Machine-learning estimates, not calculations

I4/mcm Co2B(101) on Pmmn TaNi3(001) / ML-predicted r²SCAN+rVV10 / work of interfacial separation 4.5 J/m^2
AuSn(10-10) (P6_3/mmc)/CaTiO3(010) (Pnma) stack / ML-predicted r²SCAN+rVV10 (remark: this method failed a lab check: work of separation) / work of interfacial separation 0.6 J/m^2
Ru(0001) (P6_3/mmc)/Al2Ge2O7(110) (C2/c) stack / ML-predicted r²SCAN+rVV10 (remark: this method failed a lab check: work of separation) / work of interfacial separation 1.2 J/m^2
Cu(001) on PdSi(011) (MnP structure) / ML-predicted r²SCAN+rVV10 (remark: this method has passed no lab check, and failed one on pairs that react) / work of separation (WoS) 2.8 J/m^2
Amm2 BaTiO3(100) on P4/nmm BiOCl(001) / ML-predicted r²SCAN+rVV10 / work of interfacial separation 0.6 J/m^2
PdHg(111) (P4/mmm)/TaGe2(0001) (P6_222) stack / ML-predicted r²SCAN+rVV10 / work of interfacial separation 2.6 J/m^2
Pt(110) (Fm-3m)/Mo2N(001) (I4_1/amd) stack / ML-predicted r²SCAN+rVV10 / work of interfacial separation 4 J/m^2
NiTe2(0001) (P-3m1)/CuTe(001) (Pmmn) stack / ML-predicted r²SCAN+rVV10 / work of interfacial separation 0.4 J/m^2